Estimated by a model fitted to DFT

| Formula | Theory | Remark | Work of separation [J/m²] |
|---|---|---|---|
| Na (110) deposited on TaN-terminated Ta$_2$N (11$\bar{2}$1) | ML-predicted r2SCAN+rVV10 | this method has passed no lab check, and failed one on pairs that react | 1.2 |
| P63/mmc Be(0001) on I4/m Ti5Te4(110) | ML-predicted r2SCAN+rVV10 | - | 1.04 |